Machine-learning estimates, not calculations

Ir (001)/NiSi2 (111) (fluorite structure) interface | ML-estimated r2SCAN+rVV10 (remark: this method has passed no lab check, and failed one on pairs that react) | work of separation: 4.7 J m-2